Estimated by a model fitted to DFT

Crystal	Symmetry	System	Functional	Result
HfZrO4	Pc	1NN complex of the I_O substitutional defect with Ge on the Hf sublattice, an ordered alloy	ML-HSE06	association energy for Ge_Hf(+1) + I_O(+7) → Ge_Hf–I_O(+8) 0.98 eV
3C-SiC	-	single In atom replacing C as a nearest neighbour of a single Zr atom replacing C	estimated HSE06	energy gain upon In_C(0) + Zr_C(+1) → In_C–Zr_C(+1) 1.21 eV
diamond-cubic Ge	-	C_i-F_i complex	ML-estimated HSE06	binding energy (positive if they attract) (Fermi level at the valence band's top) 1.02 eV
wurtzite GaN	-	H_i defect and P at a site normally held by Ga on neighbouring sites	ML-estimated HSE06	binding energy, neutral complex from neutral partners 2.23 eV
beta-Ga2O3	C2/m	Ta_Ga substitutional defect paired with interstitial F at nearest-neighbour distance	ML-estimated HSE06	binding energy (positive if they attract) (Ta_Ga(+2) + F_i(-1) → Ta_Ga–F_i(+1)) 1.23 eV
sphalerite ZnTe	-	Be_Zn substitution next to substitutional antimony on the zinc sublattice	surrogate HSE06	association energy for Be_Zn(0) + Sb_Zn(0) → Be_Zn–Sb_Zn(0) 0.18 eV
zinc-blende GaAs	-	As monovacancy and the Mn interstitial side by side	ML-predicted HSE06	binding energy (positive if they attract) (v_As(-1) + Mn_i(0) → v_As–Mn_i(-1)) 1.49 eV
diamond cubic Si	Fd-3m	interstitial Co next to interstitial F	estimated HSE06	complex binding energy with E_F at the valence band's top -0.14 eV
In0.5Ga0.5As, with In and Ga in alternate (001) planes (the real alloy is mostly random)	-	Mo-on-Ga substitution and the Mg_In substitutional defect on neighbouring sites	surrogate HSE06	neutral complex dissociation energy 0.77 eV
monoclinic ZrO2	-	Ti_Zr-W_Zr pair	ML-HSE06	binding energy (positive if they attract) (Ti_Zr(-1) + W_Zr(0) → Ti_Zr–W_Zr(-1)) 0.07 eV
wurtzite AlN	-	Na substituting for Al next to a N vacancy	estimated HSE06	pair binding energy at total charge +1 3.66 eV
monoclinic HfO2	P21/c	complex of fluorine at an oxygen site and a beryllium interstitial	ML-estimated HSE06	pair binding energy (F_O(+1) + Be_i(-2) → F_O–Be_i(-1)) 1.03 eV
zinc-blende GaP	F-43m	interstitial N and Sr at a site normally held by Ga on neighbouring sites	ML-predicted HSE06	complex binding energy with E_F at the conduction band's bottom -0.13 eV
tetragonal SrTiO3	-	complex of Fe in place of one Ti atom and Ge substituting for Sr	surrogate HSE06	binding energy (positive if they attract) (Fermi level at mid-gap) 0.18 eV
orthorhombic Si2N2O	-	niobium at a silicon site paired with niobium at a silicon site	ML-estimated HSE06	binding energy of the complex formed via Nb_Si(-1) + Nb_Si(-1) → Nb_Si–Nb_Si(-2) 0 eV
alpha-quartz GeO2	P3121	complex of nickel replacing a germanium atom and tungsten substituting for germanium	ML-predicted HSE06	fixed-charge binding energy for Ni_Ge(-1) + W_Ge(+2) → Ni_Ge–W_Ge(+1) 1.86 eV
hexagonal BN	-	As on B's site next to B on N's site	estimated HSE06	binding energy with pair and constituents neutral 4.16 eV
θ-Al2O3	C2/m	Co_i interstitial beside a Br atom occupying an O site	ML-predicted HSE06	energy lowering upon pairing, Br_O(+1) + Co_i(0) → Br_O–Co_i(+1) 0.37 eV
alpha-BeO	-	lanthanum atom occupying a beryllium site next to a lithium interstitial	estimated HSE06	binding energy (positive if they attract) (between neutral defects) 3.26 eV
zinc-blende CdTe	-	single O interstitial adjacent to an extra H atom between lattice sites	ML-estimated HSE06	pair binding energy (H_i(-1) + O_i(0) → H_i–O_i(-1)) 0.23 eV
bixbyite Y2O3	-	I-on-O substitution and a single Cd atom replacing Y side by side	surrogate HSE06	neutral-state association energy 5.35 eV
rhombohedral LaAlO3	-	interstitial F immediately neighbouring an extra K atom between lattice sites	estimated HSE06	binding energy for F_i(0) + K_i(+1) → F_i–K_i(+1) 0.37 eV
SiGe, ordered as zinc blende (the real alloy is random)	-	Ag atom occupying a Ge site paired with a P_Ge substitution	ML-predicted HSE06	binding energy when E_F lies at the valence band's top 0.28 eV
bixbyite Sc2O3	-	F occupying one O site and the Cu-on-Sc substitution on neighbouring sites	estimated HSE06	binding energy for Cu_Sc(+1) + F_O(+1) → Cu_Sc–F_O(+2) 0.18 eV
wurtzite ZnO	-	Re on Zn's site next to interstitial Cu	ML-estimated HSE06	complex binding energy with E_F at the valence band's top -2.29 eV
ceria (CeO2)	Fm-3m	complex of substitutional Sc on the Ce sublattice and a Mn_i interstitial	surrogate HSE06	binding energy of the complex formed via Sc_Ce(-1) + Mn_i(+1) → Sc_Ce–Mn_i(0) 1.04 eV
c-diindium trioxide	-	vanadium at an interstitial site neighboring Ni at an interstitial site	ML-predicted HSE06 hybrid DFT	binding energy Eb (Fermi level at the conduction band minimum, positive means attraction) 0.42 eV
2H-WSe2	P63/mmc	substitutional Ti on the W sublattice paired with a Co interstitial	ML-HSE06	stabilization energy of the pair in Ti_W(-1) + Co_i(+1) → Ti_W–Co_i(0) 0.66 eV
alpha-SnO	-	nearest-neighbour configuration of interstitial H and interstitial Cu	ML-HSE06	binding energy (positive if they attract) (between neutral defects) -0.04 eV
Cu2O	Pn-3m	S_O-K_i pair	estimated HSE06	complex binding energy, S_O(0) + K_i(+1) → S_O–K_i(+1) 0.09 eV
zircon (ZrSiO4)	-	Sn at a site normally held by Zr and substitutional Nb on the Zr site on neighbouring sites	surrogate HSE06	binding energy for E_F pinned at the valence band's top -0.17 eV
InGaZnO4	P2/m	complex of an As_Ga substitution and a Te atom occupying an O site, an ordered alloy	ML-HSE06	defect-pair binding energy for As_Ga(+2) + Te_O(+2) → As_Ga–Te_O(+4) -1.13 eV